Estimates, from a fitted model

# ML-estimated thermal conductivity [W/(m K)]
LiErS₂: 3.01
LuCuTeO [P4/nmm, no. 129]: 2.00
Re₃S₄F [P-1, no. 2]: 2.68
Tl₄Mo₅Se₁₇: 1.07
LiGa₂AgS₄: 1.86
ZrPdBi: 5.00
Ba₂Si₀.₃Ge₀.₇ [Pnma, no. 62]: 0.50
Sc₂MnO₄: 7.3
Cs₅MgClO₃: 0.68
NbRhGa₅: 18.9
InSn0.02Ge0.98Te3 [R-3]: 0.70
TiRhSb: 14.3
TiGeTe₃: 1.26
Er₀.₃₂Y₀.₆₈: 10.3
NiCuO₂ [R-3m, no. 166]: 13.7
SnCl₁.₈₅Br₀.₁₅: 0.62
Ba₀.₉Ca₀.₁F₂: 3.09
SbSiO3: 4.21
Bi₀.₈Sb₀.₂Cl₃ [Pnma, no. 62]: 0.450
ZnIn2O4: 12.4
Ge₀.₄₈Si₀.₅₂: 103
Y₀.₄Al₀.₆N: 5.8
SrAgF₃: 1.19
Al₃Ga₁₀N₁₃: 34.2